## tetragonal Sr3Fe2O5Cl2 in I4/mmm
ML-HSE06 results
optical permittivity ε_opt: 4.09

## KLa(CO3)2 in C2/c
ML-HSE06 results
optical permittivity ε_opt: 2.63

## monoclinic La2MnFe4Co3W2O18 in C2/m
ML-HSE06 results
optical permittivity ε_opt: 5.38

## orthorhombic KTaSe3 in Pnma
ML-HSE06 results
optical permittivity ε_opt: 8.3

## triclinic LiZnGaN2 in P-1
ML-r2SCAN results
high-frequency dielectric constant ε_∞ (r2SCAN): 5.81

## triclinic K8Ga7AlO16 in P1
ML-r2SCAN results
high-frequency dielectric constant ε_∞ (r2SCAN): 2.85

## triclinic GdBiV6O18 in P1
ML-r2SCAN and HSE06 results
optical permittivity ε_opt: 3.87

## triclinic C28H30N4O4 in P-1
ML-r2SCAN and r2SCAN+rVV10 results
optical permittivity ε_opt: 3.00

## orthorhombic Sr5(BO3)3F in Pnma
ML-HSE06 results
optical permittivity ε_opt: 2.71

## orthorhombic Rb2Be3Ga12Te6S10 in Ibam
ML-r2SCAN results
high-frequency dielectric constant ε_∞ (r2SCAN): 6.23

## trigonal DyGa3FeCuO9 in P321
ML-r2SCAN results
high-frequency dielectric constant ε_∞ (r2SCAN): 6.00

## Ca3InN3 in P63/m
ML-r2SCAN results
optical permittivity ε_opt: 6.47